Machine-learning estimates for known or invented materials:

Li(110) on Li3PO4(010) (lithiophosphate structure) was studied in ML-r2SCAN+rVV10 with HSE06 band edges, where its barrier height Φ$_{Bn}$ equals 2.37 eV.